Estimates, from a fitted model

For each compound: ML-estimated band gap [eV]; ML-estimated highest Raman-active frequency [cm⁻¹]; ML-estimated formation enthalpy per atom [eV/at.]
SrLi2HfS4 | 3.3 410 -1.89
NaBiS1.88Se0.12 [Fm-3m] | 0.9 261 -0.75
Y3AgTe5 | 1.2 178 -1.36
GeS0.27Se0.73 | 1.3 281 -0.30
RbCeP2Se6 | 2.0 452 -1.02
K7In3Ag8Se24Ge6 | 1.9 298 -0.64
Li0.03Na0.97AsSe2 | 1.7 284 -0.61
Cd0.97Mg0.03Al2S4 | 3.9 452 -1.21
Cs2K0.06Ag0.94BiBr6 | 2.1 179 -1.28
MoSe1.95S0.05 | 1.5 379 -0.80
Pb2Si2O5 | 3.4 1055 -2.29
KNa9CdP4 | 1.3 282 -0.50
CsTb2Ag2.85K0.15Se5 | 1.7 208 -1.29
Tm0.4Pr0.6VO4 | 3.4 899 -3.15
KGdSe2 [R-3m] | 3.1 183 -1.98
SrNdAsO [P4/nmm] | 1.6 404 -2.43
Rb0.15K0.85I | 5.8 113 -1.70
Zn2CuMn0.2Co0.8O3Se | 1.7 587 -1.25
AgB5PbO9 | 3.3 1519 -2.25
Cs1.92Rb0.08PtCl6 | 2.2 340 -1.47
Ga7Cl5 | 2.3 291 -0.79
CsNaPdS2.7O0.3 | 1.5 552 -0.90
Al0.9In0.1N | 5.0 795 -1.47
BaTiTe0.15S2.85 | 0.27 396 -1.86